Ho2Se3 in C2/m, (010) surface, from the bulk band edges / ML-HSE (remark: 4f levels left out) / IP 5.56 eV
La2TbTiO6 in P-62m, (11-21) surface, from the bulk band edges / ML-r2SCAN+U (remark: 4f levels left out) / IP 3.22 eV
NbHTeS in R3m, (11-20) surface, from the bulk band edges / ML-HSE / IP 5.40 eV
monoclinic Sc$_2$SiO$_5$ (001) in C2/c, monoclinic, from the bulk band edges / ML-r²SCAN / IP 6.64 eV
monoclinic C$_5$H$_6$BrNO$_4$S (10-2) in P2$_1$/c, monoclinic, from the bulk band edges / ML-HSE / IP 7.09 eV
trigonal CaMnBeP$_2$ (10-13) in P-3m1, trigonal, from the bulk band edges / ML-HSE / IP 4.15 eV
tetragonal Fr$_2$KNbTe$_4$ (100) in I-42m, tetragonal, from the bulk band edges / ML-HSE / IP 5.39 eV
rhombohedral FeCoF$_6$ (11-20) in R-3, rhombohedral, from the bulk band edges / ML-HSE / IP 11.58 eV
triclinic Cl$_2$XeF$_{10}$ (100) in P-1, triclinic, from the bulk band edges / ML-r2SCAN+U+rVV10 / IP 8.98 eV
orthorhombic PtP$_2$ (010) in Pnnm, orthorhombic, from the bulk band edges / ML-r²SCAN / IP 5.76 eV
orthorhombic HfTi$_2$O$_6$ (021) in Pbcn, orthorhombic, from the bulk band edges / ML-HSE / IP 8.46 eV
hexagonal Ra$_4$Ta$_2$O$_9$ (0001) in P6$_3$/m, hexagonal, from the bulk band edges / ML-HSE / IP 3.99 eV
triclinic K$_4$CdAg$_2$Sn$_2$Br$_{12}$ (1-10) in P-1, triclinic, from the bulk band edges / ML-r2SCAN+rVV10 / IP 5.47 eV
monoclinic MgAl$_4$HfN$_6$ (001) in Cm, monoclinic, from the bulk band edges / ML-HSE / IP 5.64 eV
monoclinic Zn$_4$MnS$_5$ (20-1) in Cm, monoclinic, from the bulk band edges / ML-HSE / IP 6.73 eV
hexagonal CaCrInBi$_2$B$_2$O$_{10}$ (0001) in P6$_3$/m, hexagonal, from the bulk band edges / ML-r²SCAN / IP 4.61 eV
CuGa3As2Se2 in P-4m2, (114) surface, from the bulk band edges / ML-r2SCAN+rVV10 / IP 4.86 eV
hexagonal Mg(SH)I (10-10) in P6$_3$mc, hexagonal, from the bulk band edges / ML-HSE / IP 6.83 eV
Y3ScTe6 in R-3, (0001) surface, from the bulk band edges / ML-r2SCAN+rVV10 / IP 5.07 eV
C6H6Au2N4Sn in C2/c, (10-1) surface, from the bulk band edges / ML-HSE / IP 6.06 eV
orthorhombic Ca$_4$Si$_3$O$_9$(OH)$_2$ (010) in Ama2, orthorhombic, from the bulk band edges / ML-HSE / IP 6.96 eV
orthorhombic Ca$_3$Al$_2$N$_4$ (101) in Pnna, orthorhombic, from the bulk band edges / ML-r²SCAN / IP 2.95 eV
orthorhombic ordered BaTe$_{3.5}$Se$_{3.5}$P$_{12}$ (113) in Fmm2, orthorhombic, from the bulk band edges / ML-HSE / IP 5.40 eV
orthorhombic LuScS$_2$Cl$_2$ (031) in Pmm2, orthorhombic, from the bulk band edges / ML-HSE / IP 7.23 eV
orthorhombic NaRhCl$_4$ (210) in Pnma, orthorhombic, from the bulk band edges / ML-r²SCAN / IP 7.08 eV
monoclinic Ca$_2$PaNpO$_8$ (001) in P2/m, monoclinic, from the bulk band edges / ML-HSE / IP 7.25 eV
cubic CuGaCr$_4$Se$_8$ (331) in F-43m, cubic, from the bulk band edges / ML-HSE / IP 5.65 eV
cubic GeV$_2$O$_4$ (111) in Fd-3m, cubic, from the bulk band edges / ML-HSE / IP 4.00 eV
BaMnSbF in R-3m, (10-17) surface, from the bulk band edges / ML-HSE / IP 3.75 eV
Tl2ThTe3 in C2/m, (10-1) surface, from the bulk band edges / ML-r²SCAN / IP 4.73 eV
Ga2SbP in I-42d, (101) surface, from the bulk band edges / ML-HSE / IP 4.86 eV
SrSF in C2/m, (11-2) surface, from the bulk band edges / ML-r²SCAN / IP 4.55 eV